Estimated by a model fitted to DFT

[ML-predicted HSE] monoclinic HfO2 in No. 14, complex of boron substituting for hafnium and tin substituting for hafnium (B_{Hf}–Sn_{Hf}): pair binding energy for (B_{Hf}–Sn_{Hf})¹⁻ from B_{Hf}¹⁻ + Sn_{Hf}⁰ (positive means attraction) = 0.27 eV
[ML-estimated r²SCAN] Al2O3 in C2/m, Ni migration by the vacancy mechanism, θ-phase, on Al's site, paired with a vacancy of Al, charge -4: migration barrier = 2.32 eV
[ML-predicted HSE] HfZrO4 in No. 7, complex of lithium substituting for zirconium and yttrium substituting for hafnium (Li_{Zr}–Y_{Hf}), ordered alloy: pair binding energy for (Li_{Zr}–Y_{Hf})²⁻ from Li_{Zr}¹⁻ + Y_{Hf}¹⁻ (positive means attraction) = 0.32 eV
[ML-predicted HSE] 3C-SiC, complex of boron substituting for carbon and germanium substituting for carbon (B_{C}–Ge_{C}): pair binding energy for (B_{C}–Ge_{C})¹⁺ from B_{C}⁰ + Ge_{C}¹⁺ (positive means attraction) = 1.1 eV